Estimates for ideal, clean interfaces

| formula | method | remark | result |
|---|---|---|---|
| F-43m VFeSb(110) on I-42d CuAlSe2(101) | surrogate r2SCAN+rVV10 | - | ideal work of separation (W$_{sep}$) 1.28 J/m2 |
| HfB$_{2}$(10-11) [P6/mmm]/Na(110) [Im-3m] stack | surrogate r2SCAN+rVV10 | - | ideal work of separation (W$_{sep}$) 1.39 J/m2 |
| Th(110) [Fm-3m]/LaPb$_{3}$(110) [Pm-3m] stack | surrogate r2SCAN+rVV10 | - | ideal work of separation (W$_{sep}$) 2.43 J/m2 |
| W(100) [Im-3m]/FeNi(100) [P4/mmm] stack | surrogate r2SCAN+rVV10 | - | ideal work of separation (W$_{sep}$) 5.13 J/m2 |
| Cs(100) [Im-3m]/AlGaN$_{2}$(010) [Pmc2$_{1}$] [wurtzite (10-10)] stack | surrogate r2SCAN+rVV10 | this method failed a lab check: work of separation | ideal work of separation (W$_{sep}$) 0.81 J/m2 |
| VIr$_{3}$(110) [Pm-3m]/ZnS(110) [F-43m] stack | surrogate r2SCAN+rVV10 | this method failed a lab check: work of separation | ideal work of separation (W$_{sep}$) 2.44 J/m2 |
| P63/mcm Zr5Ge3(10-10) on Pnma YScO3(100) | surrogate r2SCAN+rVV10 | this method failed a lab check: work of separation | ideal work of separation (W$_{sep}$) 2.33 J/m2 |
| C2/m CuAl(10-1) on Fm-3m Rh2P(100) | surrogate r2SCAN+rVV10 | - | ideal work of separation (W$_{sep}$) 4.93 J/m2 |
| ZrB$_{12}$(111) [Fm-3m]/V$_{2}$GaC(0001) [P6$_{3}$/mmc] stack | surrogate r2SCAN+rVV10 | - | ideal work of separation (W$_{sep}$) 7.89 J/m2 |
| Fm-3m Ir(110) on P63/mmc Hf(10-10) | surrogate r2SCAN+rVV10 | - | ideal work of separation (W$_{sep}$) 6.35 J/m2 |
| Ga(010) on WB(112) (α-MoB structure) | surrogate r2SCAN+rVV10 | this method has passed no lab check, and failed one on pairs that react | separation work 2.5 J/m2 |
| Ir(111) on C-ended WC(0001) (tungsten carbide structure) | surrogate r2SCAN+rVV10 | this method has passed no lab check, and failed one on pairs that react | separation work 5.6 J/m2 |